Neural-network predictions for known or invented materials (not first-principles results).

Task: estimate the ML-r2SCAN with HSE06 band edges result for a S-on-Cl substitution in matlockite-type neodymium oxide chloride (under the most favorable growth conditions for the defect) (remark: further charges may be stable).
Answer: formation energy with Fermi level in mid gap 0.36 eV

Task: estimate the ML-r2SCAN+rVV10 result for Fm-3m KF(100) on I4/mmm Hf3Te2(001) (remark: this method failed a lab check).
Answer: work of separation 0.23 J/m²

Task: estimate the ML-r2SCAN result for the (001) surface of Fe8Co3Sn [P4/mmm].
Answer: surface energy 1.44 J/m²

Task: estimate the ML-r2SCAN result for a (116)-oriented surface of Ti-Al-V-Fe compound Ti3Al13VFe7 [No. 139].
Answer: work function 4.39 eV

Task: estimate the ML-r2SCAN+U result for CeWO4Br [No. 7].
Answer: shear modulus 37.0 GPa

Q: What does ML-r2SCAN give for amorphous SiO2/HfO2 with an oxide layer of 75% Be and 25% Ga (remark: a learned potential made the glass; this method failed a lab check; the HfO2 is largely crystalline)?
A: The threshold shift is 0.136 V.

Q: What does ML-r2SCAN give for a (112)-oriented surface of Mg-Ga compound MgGa3 [No. 139]?
A: The adsorption energy of CO by r2SCAN is -0.48 eV.

Task: estimate the ML-r2SCAN+rVV10 result for monolayer Bi2Se3 on Pb(100).
Answer: unrelaxed work of separation 0.41 J/m²

Task: estimate the ML-r2SCAN result for cesium rhodium selenide (CsRh2Se3) [No. 166].
Answer: mean lattice thermal conductivity with one isotope of each element at 300 K by the Boltzmann equation in r2SCAN 2.74 W/(m K)

Task: estimate the ML-r2SCAN result for the (101) surface of Cr2Zn3Au [C2/m].
Answer: work function 4.31 eV

Q: What does ML-r2SCAN+rVV10 give for C18H12N4 [No. 2]?
A: The hole mass is 4.9 m_e.

Q: What does an ML model of a dielectric-dependent hybrid + spin-orbit coupling give for the β-AlGaO3–β-Al0.75In0.25GaO3 heterointerface, coherently strained to (010)-oriented β-Al0.5Ga1.5O3 (remark: this method failed a lab check)?
A: The electron barrier from the first layer into the second is -0.63 eV.

Q: What does ML-r2SCAN give for the Pd-Cu-Bi compound Pd6CuBi2 [No. 12]?
A: The estimated band gap is 0.00 eV.

Q: What does ML-r2SCAN+U and HSE06 give for Na2Bi(SO4)F3 [No. 2]?
A: The electronic permittivity is 2.57.

Task: estimate the ML-r2SCAN result for a (111)-oriented surface of zirconium titanium vanadium oxide (ZrTiVO6) [No. 14].
Answer: adsorption energy of CO by r2SCAN -0.51 eV

Task: estimate the ML-PBEsol + spin-orbit coupling result for thorium iron nickel telluride (Th4Fe3Ni6Te8) [No. 139].
Answer: resistivity at 300 K 102 μΩ cm